Approximate values from a learned model for possibly hypothetical materials (not first-principles results)

crystal & space group & theory & effective mass of electrons [m_0] \\
\hline
PtSnS$_{4}$ & P2/m & ML-r2SCAN+rVV10 & 0.67 \\
Cs$_{7}$TlHg$_{6}$F$_{20}$ & Pnnm & ML-r²SCAN & 0.64 \\